formula	space group	system	functional	remark	result
Zr₈SbAs₇O₃₂F₈	P1, #1	-	ML-r2SCAN meta-GGA	-	hole mass 15.8 m_e
Sn2MoO6	P42/mnm	-	ML-r2SCAN+U	-	bulk modulus 220 GPa
Zr₂NiO₅	C2/c, #15	(312̄)-oriented surface, from the bulk band edges	ML-r2SCAN meta-GGA	-	ionization energy 6.46 eV
Sn₃Cd₃Sc₁₀Zr₂Sb₃	P6̄2m, #189	-	ML-r2SCAN meta-GGA	-	energy of formation -0.67 eV/atom
Cr(110) on LiAlO2(100) (γ-LiAlO2 structure)	-	-	ML-r2SCAN+rVV10	this method failed a lab check	work of separation 0.86 J/m²
CaF2	Pnma	Gd on Ca's site	ML-r2SCAN with HSE06 band edges	further charges may be stable; 4f levels left out	transition level above valence band (0/-1) 8.92 eV
Cu₆IrGe₂	Immm, #71	-	ML-HSE06 hybrid DFT	-	predicted band gap 0.00 eV
Ti₅Bi₈PbO₂₄	I4̄, #82	-	ML-r2SCAN meta-GGA	-	predicted band gap 2.29 eV
BiSb7Te12	C2/m	Sn on Bi's site	ML-r2SCAN+rVV10 with HSE06 band edges	further charges may be stable	transition level above valence band (0/-1) 0.00 eV
Hg₄CuBaB₂S₈	P1̄, #2	-	ML-r2SCAN meta-GGA	-	electronic permittivity by r2SCAN 7.24
glassy GePTeSe (atomic ratio Ge:P:Te:Se = 4:6:4:86)	-	-	ML-r2SCAN meta-GGA	a learned potential made the glass	static dielectric constant 9.5
Sn5Te4Se	I4/mmm	-	ML-r2SCAN+rVV10	-	energy of formation -0.30 eV/atom